Estimated by a model fitted to DFT

ML-r2SCAN+rVV10 gives CsCl-type ErMg(110) on top of cubic zinc telluride (110) (remark: this method failed a lab check: work of separation) a work of separation per unit area of 1.63 J m⁻².

ML-r2SCAN+rVV10 predicts that tetragonal manganese(II) fluoride (100) on top of orthorhombic dicalcium silicate (110) has a work of separation per unit area of 0.74 J m⁻².

ML-r2SCAN+rVV10 predicts that R-3m HgIn(10-14) on Fm-3m HoTe(100) has a work of separation per unit area of 1.16 J m⁻².

ML-r2SCAN+rVV10 predicts that tetragonal Ir₃Si(110) on top of L12 NbRh₃(100) has a work of separation per unit area of 7.06 J m⁻².

ML-r2SCAN+rVV10 predicts that CsCl-type PrMg(100) on top of bct indium(110) has a work of separation per unit area of 1.98 J m⁻².

ML-r2SCAN+rVV10 gives hexagonal PtSb(101̄0) on top of hexagonal tungsten mononitride (101̄0) a work of separation per unit area of 0.74 J m⁻².

ML-r2SCAN+rVV10 gives P63/mmc Ti2GaC(0001) on R-3m KLaTe2(10-14) (remark: this method failed a lab check: work of separation) a work of separation per unit area of 1.52 J m⁻².

ML-r2SCAN+rVV10 gives P42/mnm RuO2(110) on P63/mmc Li3P(0001) (remark: this method failed a lab check: work of separation) a work of separation per unit area of 1.32 J m⁻².

ML-r2SCAN+rVV10 gives Fm-3m PbTe(110) on C2/m CuNbO3(110) a work of separation per unit area of 0.67 J m⁻².

ML-r2SCAN+rVV10 gives cubic YMg(110) on top of tetragonal magnesium fluoride (110) (remark: this method failed a lab check: work of separation) a work of separation per unit area of 0.92 J m⁻².

ML-r2SCAN+rVV10 gives cubic nickel monoaluminide (110) on top of mullite-type Bi₂Al₄O₉(100) (remark: this method failed a lab check: work of separation) a work of separation per unit area of 0.34 J m⁻².

ML-r2SCAN+rVV10 gives the interface between potassium(110) and niobium nitride (110) (remark: this method has passed no lab check, and failed one on pairs that react) an interface separation energy of 1.21 J m⁻².

ML-r2SCAN+rVV10 predicts that orthorhombic chromium monoboride (010) on top of cubic ZrRh₃(100) has a work of separation per unit area of 4.79 J m⁻².

ML-r2SCAN+rVV10 predicts that tetragonal neodymium oxybromide (001) on top of rhombohedral NaHoS₂(101̄4) has a work of separation per unit area of 0.38 J m⁻².

ML-r2SCAN+rVV10 predicts that cubic niobium-germanium(110) on top of orthorhombic scandium aluminate (100) (remark: this method failed a lab check: work of separation) has a work of separation per unit area of 2.33 J m⁻².

ML-r2SCAN+rVV10 gives Pnnm Pd2B(010) on Imma BaAg2(011) a work of separation per unit area of 2.05 J m⁻².

ML-r2SCAN+rVV10 predicts that I4/mcm Ta2B(101) on P63/mmc LiNbO2(0001) (remark: this method failed a lab check: work of separation) has a work of separation per unit area of 1.23 J m⁻².

ML-r2SCAN+rVV10 predicts that body-centered cubic molybdenum(100) on top of hexagonal Mn₅Ge₃(101̄0) has a work of separation per unit area of 3.6 J m⁻².

ML-r2SCAN+rVV10 predicts that C15 PrPt₂(100) on top of hexagonal AuSn(101̄0) has a work of separation per unit area of 2.42 J m⁻².

ML-r2SCAN+rVV10 predicts that cubic HoTl(110) on top of tetragonal copper aluminum disulfide (110) (remark: this method failed a lab check: work of separation) has a work of separation per unit area of 1.64 J m⁻².

ML-r2SCAN+rVV10 gives hexagonal cobalt(0001) on top of tetragonal MnPd(110) a work of separation per unit area of 3.78 J m⁻².

ML-r2SCAN+rVV10 gives post-perovskite CaPtO₃(010) on top of tetragonal tellurium dioxide (100) a work of separation per unit area of 2.32 J m⁻².

ML-r2SCAN+rVV10 predicts that tetragonal molybdenum dioxide (100) on top of CsCl-type VTc(111) has a work of separation per unit area of 2.93 J m⁻².

ML-r2SCAN+rVV10 gives cubic LaPd₃(111) on top of hexagonal molybdenum ditelluride (0001) (remark: this method failed a lab check: work of separation) a work of separation per unit area of 1.28 J m⁻².

ML-r2SCAN+rVV10 predicts that face-centered cubic thorium(111) on top of orthorhombic Ag₂GeS₃(110) (remark: this method failed a lab check: work of separation) has a work of separation per unit area of 2.96 J m⁻².

ML-r2SCAN+rVV10 gives CaF2-type nickel disilicide (110) on top of cubic perovskite potassium magnesium hydride (110) (remark: this method failed a lab check: work of separation) a work of separation per unit area of 1.3 J m⁻².

ML-r2SCAN+rVV10 predicts that orthorhombic scandium monosilicide (010) on top of D0a Cu₃Al(001) has a work of separation per unit area of 2.87 J m⁻².

ML-r2SCAN+rVV10 predicts that P4/mmm NbIr(100) on Cmcm CaTi2O4(001) has a work of separation per unit area of 2.52 J m⁻².

ML-r2SCAN+rVV10 gives monoclinic Ir₄Si₅(001) on top of face-centered cubic thorium(111) a work of separation per unit area of 3.75 J m⁻².

ML-r2SCAN+rVV10 gives P63mc CdS(11-20) on P213 RuGe(100) a work of separation per unit area of 1.38 J m⁻².

ML-r2SCAN+rVV10 predicts that Pnnm PtGe2(101) on P213 CoSi(110) has a work of separation per unit area of 2.31 J m⁻².

ML-r2SCAN+rVV10 gives hexagonal yttrium diboride (101̄0) on top of α-NaFeO2-type potassium bismuth sulfide (112̄0) (remark: this method failed a lab check: work of separation) a work of separation per unit area of 1.58 J m⁻².